Formula, Space group, System, Method, Result
Y3AuO6, P-1, -, ML-r2SCANh, estimated least direct gap 3.47 eV
NaUAuO5, R-3c, -, ML-r2SCAN shifted to the HSE06 gap, birefringence at 589 nm 0.230
LaMgPd4Sn2, R-3m, -, ML-r2SCAN, density 8.79 g/cm³
Cs4Ni3O6, P-1, -, ML-r2SCAN, total infrared intensity 4292 km/mol
Sr4GaNbO8, P21/c, -, ML-r2SCAN shifted to the HSE06 gap, direct absorption at 589 nm 0.0 per μm
BaMgAs4, Pm, -, ML-r2SCAN+rVV10, isochoric specific heat at 298 K 0.306 J/(g K)
BaMnGa4, Pmma, -, ML-r2SCAN, log moment slope with log volume 0.79
ZrMn6GaSi5, P-6m2, -, ML-PBEsol, magnetisation 0.013 T
Ba3Ni3Zn, Cmcm, -, ML-r2SCAN, magnetisation 0.017 T
P-4m2 InGaSb2(100) [zincblende (110)]/R-3 Y6WO12(01-12) heterojunction, -, -, ML-r2SCAN+rVV10 with HSE06 band edges, conduction offset (film less substrate) -1.18 eV
BaMgIrO4, P212121, -, ML-r2SCAN, ionic permittivity 10.6
MnGa, C2/m, neutral Mn-site vacancy (V_Mn), ML-r2SCAN, change of the net moment by a vacancy 3.538 μB
LaNbGeGa, I41/amd, -, ML-r2SCAN, reflectance (633 nm) 48.4 %
Ta14NbAl, Cmmm, -, ML-r2SCAN, interband ε2 (1.5 eV) 23.0
Ca3GaN3, P21/c, at 300 K, ML-r2SCAN, frequency below which heat is carried (90%) 193 cm-1
In4Cu2Sn2PdRh9, P-3m1, -, ML-r2SCAN, reflectance (450 nm) 50.1 %
LiAgF6, R-3, -, ML-r2SCAN, r2SCAN gap without the coupling 1.95 eV
Ag(111)/ReB2(10−10) (rhenium diboride structure) interface, -, -, ML-r2SCAN+rVV10, spacing 2.19 Å
MgSbAsO6, P-31c, -, ML-r2SCAN + SOC, valence spin splitting 0.00 meV
MgZrBe2Ag6Sn2Se12, I-4, -, ML-r2SCAN, highest longitudinal phonon frequency at gamma 455 cm-1
InOH, Pmn21, -, ML-HSE06, net magnetic moment 0.000 μB per atom
La3Ge2N3O3, P21, -, ML-r2SCAN, r2SCAN gap without the coupling 1.71 eV
Mo3SBr3, R-3, -, ML-r2SCAN + SOC, valence spin splitting 0.00 meV
Mn5Co2MoO15, Pmmm, -, ML-r2SCAN+U, electron density of states mass 2.04 m_e